Rough figures, taken from calculations and perturbed at random.

The interfacial segregation energy relative to bulk In0.25Ga0.75N for As in place of N at the interface of In0.25Ga0.75N on GaN(0001) (2.85×10¹⁴ per cm²), according to approximate hybrid DFT (HSE06), is about 0.0 eV.
The ΔE_seg (bulk Ge → interface) obtained with approximate DFT (r2SCAN) for indium occupying the germanium site at the interface of GaAs grown on (001)-oriented germanium (1.55×10¹⁴ atoms/cm²) is about -0.7 eV.
The approximate DFT (r2SCAN) prediction for the interfacial segregation energy relative to bulk GaN of substitutional C on the N site at the In0.25Ga0.75N/GaN(0001) interface (2.85×10¹⁴ atoms/cm²) is about -0.17 eV.
Approximate DFT (r2SCAN) puts the interfacial segregation energy relative to bulk In0.25Ga0.75N for Ga- or In-site Sn at the In0.25Ga0.75N-on-GaN(0001) interface (0.95×10¹⁴ atoms/cm²) at -0.03 eV.
With exchange and correlation described by approximate DFT (r2SCAN), the interfacial segregation energy relative to bulk Si0.75Ge0.25 for interstitial chlorine at the interface of silicon grown on (001)-oriented Si0.75Ge0.25 (0.83×10¹⁴ atoms/cm²) (remark: the alloy is an ordered stand-in) is about -0.1 eV.
